Estimates, from a fitted model

Columns: ML-estimated band gap [electronvolts]; ML-estimated Debye temperature [K]; ML-estimated static dielectric constant; ML-estimated highest optical phonon frequency [cm⁻¹]
Zn2Dy3Br13, 4.66 139 7.1 230
Pb2Ag3NiO5, 1.56 183 16 600
YBaCsTe3 (space group Cmcm, orthorhombic), 2.22 149 11 160
Hg7H13Cl3, 3.78 129 13 1700
CuGe8N6, 1.65 410 15 710
PbS1.04O0.96, 1.83 191 43 670
Sn0.9956Se0.1Te0.9, 0.22 198 150 69
KGaGePbS5, 2.62 211 18 430
NaFeH2Br6, 1.95 150 7.3 1000
Sn2Gd2Se2Te5, 0.43 169 21 200
Ag3Se2Pd, 0.42 163 19 210
LaMn2PO8, 2.22 446 12 1000
Sn2Na2S5, 2.19 240 12 360
LiB6Br13 (space group P-1, triclinic), 4.03 135 4.9 950
Nb2CaBaO7, 3.61 427 53 900
GaTa4Cl8, 1.59 189 7.7 410